Cs2MgO2 (C2/c) was studied in ML-r²SCAN (remark: without LO-TO splitting), where its ω_max(Γ) equals 570 1/cm.

Within ML-r²SCAN, GeP3 (R-3m) is found to have a resistivity ρ at 300 K of 21.8 uOhm cm.